Surrogate-model predictions

* cubic PdCu3(110)/hexagonal Ti(10-11) interface: ML-estimated r²SCAN+rVV10 work of separation 4.53 J/m²
* R-3m RbYS2(0001) on R-3m RbLuS2(0001): ML-estimated r²SCAN+rVV10 work of separation 1.27 J/m²
* α-Tl(10-11)/tetragonal Sn(101) interface: ML-estimated r²SCAN+rVV10 work of separation 0.95 J/m²
* hexagonal VP(10-10)/tetragonal Rb2HgO2(001) interface: ML-estimated r²SCAN+rVV10 (remark: this method failed a lab check: work of separation) work of separation 0.31 J/m²
* body-centered cubic W(110)/trigonal SrSb2O6(11-20) interface: ML-estimated r²SCAN+rVV10 (remark: this method failed a lab check: work of separation) work of separation 3.39 J/m²
* P-421c Pd4S(100) on Pm-3m HoTl(110): ML-estimated r²SCAN+rVV10 work of separation 3.51 J/m²
* matlockite-type PbBrF(001)/NaCl-type TbN(100) interface: ML-estimated r²SCAN+rVV10 work of separation 0.38 J/m²
* Ir(001) deposited on TaC(110): ML-estimated r²SCAN+rVV10 (remark: this method has passed no lab check, and failed one on pairs that react) work of separation 5.76 J/m²
* tetragonal CaHCl(001)/orthorhombic perovskite NaMgF3(010) interface: ML-estimated r²SCAN+rVV10 work of separation 0.42 J/m²
* tetragonal TiAl3(001)/B32 LiGa(111) interface: ML-estimated r²SCAN+rVV10 work of separation 1.65 J/m²
* R-3m Ti5Al2C3(0001) on Cmcm ScGe(010): ML-estimated r²SCAN+rVV10 work of separation 2.87 J/m²
* orthorhombic Pd3Te2(010)/cubic TiCoSb(110) interface: ML-estimated r²SCAN+rVV10 (remark: this method failed a lab check: work of separation) work of separation 2.12 J/m²